At the ML-r2SCAN+rVV10 with HSE06 band edges level, TaN(11-20) [P-6m2] on ScTaO4(010) (remark: this method failed a lab check) shows a Schottky barrier Φn of 1.16 eV.
At the ML-r2SCAN+rVV10 with HSE06 band edges level, Pm-3m TmMg(110) on Pca21 HfO2(100) (remark: this method failed a lab check; 4f levels left out) shows a Schottky barrier Φn of 1.22 eV.
At the ML-r2SCAN+rVV10 with HSE06 band edges level, Nb3B2(100) on ZnF2(101) (remark: this method failed a lab check) shows a Schottky barrier Φn of 1.17 eV.
At the ML-r2SCAN+rVV10 with HSE06 band edges level, W5Si3(110) on AgIn5Se8(001) (remark: this method failed a lab check) shows a Schottky barrier Φn of 0.53 eV.
According to ML-r2SCAN+rVV10 with HSE06 band edges, TiSi2(010) [Cmcm] on ZnGeN2(010) (remark: this method failed a lab check) has a Schottky barrier Φn of 0.85 eV.
At the ML-r2SCAN+rVV10 with HSE06 band edges level, YB2(11-20) on SnSe(100) [Pnma] (remark: this method failed a lab check) shows a Schottky barrier Φn of 0.18 eV.
According to ML-r2SCAN+rVV10 with HSE06 band edges, Y4C5(100) on Ge2As2Te5(0001) (remark: this method failed a lab check) has a Schottky barrier Φn of 0.00 eV.
At the ML-r2SCAN+rVV10 with HSE06 band edges level, HoAs(100) on ZnSnAs2(110) (remark: this method failed a lab check; 4f levels left out) shows a Schottky barrier Φn of 0.23 eV.
At the ML-r2SCAN+rVV10 with HSE06 band edges level, Fm-3m Cu(111) on P42/mnm MgF2(101), fit 2 (remark: this method failed a lab check) shows a Schottky barrier Φn of 3.42 eV.
At the ML-r2SCAN+rVV10 with HSE06 band edges level, Ti5Al2C3(0001) on Rb2P3(111) (remark: this method failed a lab check) shows a Schottky barrier Φn of 0.75 eV.
According to ML-r2SCAN+rVV10 with HSE06 band edges, Mo3Te4(11-20) on Ag2GeS3(110) (remark: this method failed a lab check) has a Schottky barrier Φn of 0.87 eV.
At the ML-r2SCAN+rVV10 with HSE06 band edges level, Fm-3m CoSi2(110) on Fm-3m PbSe(111) (remark: this method failed a lab check) shows a Schottky barrier Φn of 0.26 eV.
At the ML-r2SCAN+rVV10 with HSE06 band edges level, Fm-3m Co(111) on I4mm BaSrTi2O6(100) [perovskite (110)] (remark: this method failed a lab check) shows a Schottky barrier Φn of 0.13 eV.
At the ML-r2SCAN+rVV10 with HSE06 band edges level, PrPt2(110) on AlLaP2(112) [P-4m2] [zincblende (110)] (remark: this method failed a lab check; 4f levels left out) shows a Schottky barrier Φn of 0.18 eV.
According to ML-r2SCAN+rVV10 with HSE06 band edges, tetragonal MoO2(100) on ZnSe(110) (remark: this method failed a lab check) has a Schottky barrier Φn of 1.79 eV.
According to ML-r2SCAN+rVV10 with HSE06 band edges, Tc(10-10) on tetragonal ZrO2(101), coincidence cell 3 (remark: this method failed a lab check) has a Schottky barrier Φn of 1.78 eV.